Every entry in this file is a machine-learned estimate of what the listed functional would return, not a calculated or measured result. Some random noise has been added.

The surrogate HSE06 binding energy (separated minus paired, all defects neutral) for the Pd interstitial in the first coordination shell of Ru at an interstitial site in SiGe is 1.03 eV.
With the surrogate r2SCAN+rVV10 functional, the interfacial work of separation (both surfaces relaxed, impurity retained by the one that binds it more strongly) for the Sr(111)/anti-CdI2-type Ta2C(01-11) interface after the addition of 5.0 atoms of C per square nanometre (remark: this method has passed no lab check, and failed one on pairs that react) works out to 2.7 J/m².
In this work, the best-site segregation energy for Re on SiGe(001) with B at a site normally held by Si at the interface (remark: an idealized interface) at the surrogate r2SCAN level is -1.8 eV.
What does surrogate HSE06 give for the total binding energy (neutral cluster relative to all its separate neutral parts, positive if bound) of a vacant site bordered by one In and three C in substitutional positions in Ge (Fd-3m)? 1.1 eV.
Here the dopant segregation energy (best interface site relative to the semiconductor interior, negative if the interface is preferred) for a single C interstitial at an interface site in the Zr5Si3/Si(111) stack (remark: an idealized interface) is given by surrogate r2SCAN as -2.5 eV.
At the surrogate r2SCAN level, the segregation energy (energy change on moving the dopant from inside the semiconductor to its most stable interface site) for one F atom in an interstitial position where RhBi meets Si(001) (remark: an idealized interface) is about -1.3 eV.
The surrogate HSE06 number for the pair binding energy (energy of the isolated neutral defects minus that of the neutral pair) of a single Sc interstitial immediately neighbouring an interstitial C atom in ZrSiO4 (I41/amd) is 3.64 eV.
Entry for TaV2 on Si(110) with interstitial Nb at the interface (remark: an idealized interface): surrogate r2SCAN interface segregation energy (referenced to the dopant inside the semiconductor, negative if the best interface site attracts it) = -2.6 eV.
For Si (Fd-3m) containing Ni substituting for Si and the Hf_i defect as nearest neighbours, the complex binding energy (sum of the two neutral formation energies minus that of the neutral pair) at the surrogate HSE06 level of theory is 2.4 eV.
Our surrogate r2SCAN estimate of the solute segregation energy (energy with the dopant at its preferred interface site less that with it in the semiconductor) for one Ti atom in an interstitial position sitting between the TaPd3 (relaxed from COD 1523443) film and the Ge(001) surface (remark: an idealized interface) is -2.0 eV.
The surrogate r2SCAN segregation energy (minimum dopant energy over interface sites minus its energy within the semiconductor) for As substituting for Si at the interface between Os (hcp) and Si(001) (remark: an idealized interface) is -1.1 eV.
Density functional theory with surrogate r2SCAN puts the interfacial dopant segregation energy for TiCu2Al on Si(111) with the S interstitial at the interface (remark: an idealized interface) at -2.1 eV.
As for As at a site normally held by Ge with the Hf interstitial as its nearest neighbour in SiGe (F-43m), the binding energy (cost of moving the two defects far apart, all species neutral) with surrogate HSE06 comes out at 0.5 eV.
